README: all listed values are machine-learned estimates of what the stated method would give and should not be cited as calculations or measurements. Some random noise has been added.

Our estimated r2SCAN estimate of the segregation energy (dopant energy at the best interface site minus that inside the semiconductor) for substitutional Sn on the Si site in the interfacial region of ZrVSi (relaxed from COD 9008332)/Si(001) (remark: an idealized interface) is -0.01 eV.
Estimated HSE06 predicts the binding energy (energy released when two neutral defects form a neutral pair) for an extra Ta atom between lattice sites immediately neighbouring a single Ru interstitial in Ge (Fd-3m) to be about 1.8 eV.
We consider a vacancy decorated with three Mg and one Te on adjacent substitutional sites in germanium, for which the estimated HSE06 total binding energy (neutral cluster relative to all its separate neutral parts, positive if bound) is 5.4 eV.
In this work, the segregation energy per atom (most stable interface position minus a position inside the semiconductor) for Ga on Si(111) with an interstitial Pt atom at the interface (remark: an idealized interface) at the estimated r2SCAN level is about -2.6 eV.
Evaluating the work of separation after relaxation for a film of CoAl(110) on V-ended VB2(0001) (aluminium diboride structure) with C at a dose of 2.4e14 cm^-2 at the interface (remark: this method has passed no lab check, and failed one on pairs that react) with estimated r2SCAN+rVV10 gives 4.8 J/m2.
Next is the Si-on-F substitution and Sb occupying one F site in adjacent positions in the fluorite CaF2 lattice (remark: all defects neutral), where estimated HSE06 puts the binding energy at 1.5 eV.
Going by estimated r2SCAN, the segregation energy (negative when the best interface site is more stable than a site inside the semiconductor) for substitutional C on the Ge site placed at the ErGa3-on-Ge(001) interface (remark: an idealized interface) should be -1.19 eV.
The interface segregation energy obtained with estimated r2SCAN for the W_i defect at the plane of contact between Nb5Si3 (relaxed from COD 1528784) and SiGe(001) (remark: an idealized interface) is -2.9 eV.
